Calculated results with some random noise added

| compound | space group | case | theory | result |
|---|---|---|---|---|
| 4H-SiC | - | extra O atom between lattice sites as a nearest neighbour of substitutional As on the Si site | approximate HSE06 | binding energy (positive if they attract) (As_Si(+1) + O_i(-2) → As_Si–O_i(-1)) 1.08 eV |
| bixbyite In2O3 | Ia-3 | complex of a Ga_In substitution and Zr replacing an In atom | approximate HSE06 | binding energy (positive if they attract) (between neutral defects) 0.17 eV |
| anatase TiO2 | I41/amd | nearest-neighbour configuration of one Y atom in place of a host Ti atom and the N_O substitutional defect | approximate HSE06 | energy released by the reaction N_O(-1) + Y_Ti(-1) → N_O–Y_Ti(-2) -0.35 eV |
| HfZrO4 | Pc | complex of substitutional lanthanum on the zirconium sublattice and nitrogen on the oxygen site, an ordered alloy | approximate HSE06 | defect-pair binding energy for La_Zr(-1) + N_O(-1) → La_Zr–N_O(-2) -0.48 eV |